Estimates for ideal, clean interfaces

compound, functional, remark, work of separation [J/m^2]
Pbam PbZrO3(100) on I4/mmm SnF4(001), estimated r2SCAN+rVV10, -, 0.56
orthorhombic BiTi8O7 (010)/orthorhombic Ir2Si (100) junction, estimated r2SCAN+rVV10, -, 3.38
B2 TiRe (100)/tetragonal Ni3P (110) junction, estimated r2SCAN+rVV10, -, 4.87
P4/n SrBr2(110) on P-3m1 MgI2(0001), estimated r2SCAN+rVV10, -, 0.18
P4/mcc NbTe4(110) on Fm-3m Pd(111), estimated r2SCAN+rVV10, -, 1.7
cubic TiRu (111)/tetragonal KInTe2 (100) junction, estimated r2SCAN+rVV10, this method failed a lab check: work of separation, 2.38
cubic Pd13Te3 (100)/rock-salt LaBi (100) junction, estimated r2SCAN+rVV10, -, 2.25
P63/mmc Ti2AlC(0001) on Fm-3m Na2Te(111), estimated r2SCAN+rVV10, this method failed a lab check: work of separation, 1.11
cubic MgPd (111)/hexagonal Nb5N6 (0001) junction, estimated r2SCAN+rVV10, -, 2.25
Pa-3 CoS2(100) on Pbca ZnSb(100), estimated r2SCAN+rVV10, this method failed a lab check: work of separation, 0.68
α-V2C (110)/cubic Mo3Ga (100) junction, estimated r2SCAN+rVV10, -, 5.16
c-BN (110)/rock-salt NaI (110) junction, estimated r2SCAN+rVV10, -, 0.36
Im-3m Ta(110) on Fm-3m LaH2(111), estimated r2SCAN+rVV10, -, 2.19
L10 MnPt (001)/orthorhombic Sr3P4 (100) junction, estimated r2SCAN+rVV10, this method failed a lab check: work of separation, 2.29
Cu(111) on Mo2C(110) (ζ-Fe2N structure), estimated r2SCAN+rVV10, "this method has passed no lab check, and failed one on pairs that react", 3.34
cubic Cu3NbS4 (100)/orthorhombic Gd3NbO7 (010) junction, estimated r2SCAN+rVV10, -, 1.01